Surrogate-model predictions

P-3m1 Zr5Te6(10-10) on Pm-3m NiAl(111)
functional: ML-predicted r2SCAN+rVV10
interface separation energy: 2.38 J/m^2

MoP(10-10) [P-6m2] deposited on Hf2Ge(101) [I4/mcm]
functional: ML-predicted r2SCAN+rVV10
interface separation energy: 3.14 J/m^2

Zn(0001) [P63/mmc] deposited on PtSi(011) [Pnma]
functional: ML-predicted r2SCAN+rVV10
interface separation energy: 1.64 J/m^2

Ti3AlC2(0001) [P63/mmc] deposited on La2O2Te(103) [I4/mmm]
functional: ML-predicted r2SCAN+rVV10
remark: this method failed a lab check: work of separation
interface separation energy: 1.97 J/m^2

CuAl(11-2) [C2/m] deposited on SrS(100) [Fm-3m]
functional: ML-predicted r2SCAN+rVV10
remark: this method failed a lab check: work of separation
interface separation energy: 0.9 J/m^2

Zr3Al3C5(0001) [P63/mmc] deposited on BaO(100) [Fm-3m]
functional: ML-predicted r2SCAN+rVV10
remark: this method failed a lab check: work of separation
interface separation energy: 0.98 J/m^2

ScAl3(110) [Pm-3m] deposited on NiS(02-21) [R3m]
functional: ML-predicted r2SCAN+rVV10
interface separation energy: 2.73 J/m^2

Be(0001) on V2O5(001) (shcherbinaite structure)
functional: ML-predicted r2SCAN+rVV10
remark: this method failed a lab check: a work of adhesion's change between two substrates
work of interfacial separation per unit area: 2.01 J/m^2

ThNi2(10-11) [P6/mmm] deposited on AlN(10-10) [P63mc]
functional: ML-predicted r2SCAN+rVV10
remark: this method failed a lab check: work of separation
interface separation energy: 2.79 J/m^2

KZnF3(110) [Pm-3m] deposited on RbYS2(10-14) [R-3m]
functional: ML-predicted r2SCAN+rVV10
interface separation energy: 0.54 J/m^2

LaPt2(111) [Fd-3m] deposited on Cu3Au(111) [Pm-3m]
functional: ML-predicted r2SCAN+rVV10
interface separation energy: 2.97 J/m^2

Sn(101) [I41/amd] deposited on V2AlC(10-10) [P63/mmc]
functional: ML-predicted r2SCAN+rVV10
interface separation energy: 1.82 J/m^2

BaPd(010) [Cmcm] deposited on Ge(100) [Fd-3m]
functional: ML-predicted r2SCAN+rVV10
remark: this method failed a lab check: work of separation
interface separation energy: 1.6 J/m^2

Pnnm Zr2Se(010) on P6/mmm LaGa2(0001)
functional: ML-predicted r2SCAN+rVV10
interface separation energy: 2.48 J/m^2

LaPd3(111) [Pm-3m] deposited on TiSi2(010) [Cmcm]
functional: ML-predicted r2SCAN+rVV10
interface separation energy: 2.85 J/m^2

TaGe2(0001) [P6222] deposited on NbGe2(0001) [P6222]
functional: ML-predicted r2SCAN+rVV10
interface separation energy: 4.18 J/m^2

P63/mmc SrAgP(10-14) on Fm-3m CsF(100)
functional: ML-predicted r2SCAN+rVV10
interface separation energy: 0.59 J/m^2

Fm-3m YB12(111) on Fm-3m ZrB12(111)
functional: ML-predicted r2SCAN+rVV10
interface separation energy: 5.63 J/m^2

CuMnAs(100) [P4/nmm] deposited on Cu3PSe4(010) [Pmn21]
functional: ML-predicted r2SCAN+rVV10
remark: this method failed a lab check: work of separation
interface separation energy: 1.52 J/m^2

Ta3B2(100) [P4/mbm] deposited on MgAg(110) [Pm-3m]
functional: ML-predicted r2SCAN+rVV10
interface separation energy: 2.74 J/m^2

Ni3Ge(111) [Pm-3m] deposited on Nb5N6(0001) [P63/mcm]
functional: ML-predicted r2SCAN+rVV10
interface separation energy: 2.61 J/m^2

Bi2SiO5(100) [Cmc21] deposited on Ta3N5(110) [Cmcm]
functional: ML-predicted r2SCAN+rVV10
interface separation energy: 1.74 J/m^2

Cr(111) [Im-3m] deposited on BiI3(01-12) [R-3]
functional: ML-predicted r2SCAN+rVV10
remark: this method failed a lab check: work of separation
interface separation energy: 1.79 J/m^2

P6/mmm YCu5(0001) on Fm-3m BaF2(110)
functional: ML-predicted r2SCAN+rVV10
remark: this method failed a lab check: work of separation
interface separation energy: 1.06 J/m^2